Rough figures, taken from calculations and perturbed at random

An oxygen-site vacancy neighboring silicon replacing hafnium (V_O–Si_Hf) in o-hafnium(IV) oxide in Pca2_1 was studied in approximate DFT-HSE06, where its pair binding energy for Si_Hf (q = -2) + V_O (q = -1) ⇌ (Si_Hf-V_O) (q = -3) (energy released on pairing) equals 0.89 eV.